Rough figures, taken from calculations and perturbed at random.

Approximate HSE06 + spin-orbit coupling shift of the electron barrier for interstitial P in the amorphous film of an a-Ti$_{0.50}$Si$_{0.50}$/Si contact (site 3, 1 Ti and 4 Si neighbors, sample 6): about 0.16 eV.
For Si$_{0.5}$Ge$_{0.5}$ contacted by an amorphous Ti$_{0.62}$(Si,Ge)0.38 film containing arsenic on germanium site 2 (adjacent to 4 Ti, 1 Ge and 1 Si, sample 2), the approximate HSE06 + spin-orbit coupling shift of the electron barrier is about -0.07 eV.
For P for Ge in plane 3 (site 3, with 3 Ge and 1 Si as neighbours) at a contact of amorphous Ti0.33(Si,Ge)0.67 on Si0.5Ge0.5, sample 3, approximate HSE06 + spin-orbit coupling gives the shift of the electron barrier as -0.8 eV.
Note that the approximate HSE06 + spin-orbit coupling shift of the electron barrier for Al_Si at the a-Ti$_{0.33}$(Si,Ge)0.67/Si$_{0.5}$Ge$_{0.5}$ contact (sample 4, plane 5, site 1, neighbours: 1 Ge, 3 Si) is 1.0 eV.
Going by approximate r²SCAN (VASP, relaxed, spin orbit: False), the shift of the electron barrier for Sb_Si at the a-Ti$_{0.50}$(Si,Ge)0.50/Si$_{0.5}$Ge$_{0.5}$ contact (sample 2, plane 4, site 1, neighbours: 1 Ge, 3 Si) should be about -0.40 eV.
For Sb for Si in plane 3 (site 1, with 4 Si as neighbours) at a contact of amorphous Ti0.50Si0.50 on Si, sample 17, the shift of the electron barrier at the approximate r²SCAN (VASP, unrelaxed) level of theory is about -0.64 eV.
